Estimated by a model fitted to DFT

| crystal | theory | work of separation [J/m²] |
|---|---|---|
| P6/mmm NdGa₂(0001) on top of P6̄m2 LiPd(0001) | ML-r2SCAN+rVV10 | 3.2 |
| Pm-3m Ti3AlN(110) on Fm-3m ThSe(100) | ML-r2SCAN+rVV10 | 2.2 |